Estimated by a model fitted to DFT

formula, method, remark, work of interfacial separation [J m-2]
Fm-3m CdO(100) on P21/c SrBiO3(10-1), ML-predicted r²SCAN+rVV10, -, 1.3
cubic Laves phase YRh2 (110) on a spinel MgSc2S4 (110) substrate, ML-predicted r²SCAN+rVV10, this method failed a lab check: work of separation, 2.2
Fm-3m TaC(100) on Fm-3m RbBr(110), ML-predicted r²SCAN+rVV10, this method failed a lab check: work of separation, 0.4
CsCl-type VTc (110) on a tetragonal Ba2ZrO4 (110) substrate, ML-predicted r²SCAN+rVV10, this method failed a lab check: work of separation, 1.6
t-HfO2 (001) on a tetragonal Pb2ZrTiO6 (110) [perovskite (100)] substrate, ML-predicted r²SCAN+rVV10, -, 1.7
tetragonal Sn (110) on a hexagonal PtSn (10-11) substrate, ML-predicted r²SCAN+rVV10, -, 2.2
P4/mmm MnIr(110) on Pnma Ni2Si(100), ML-predicted r²SCAN+rVV10, -, 4.5
orthorhombic PdGe (011) on a cubic Fe (110) substrate, ML-predicted r²SCAN+rVV10, -, 2.9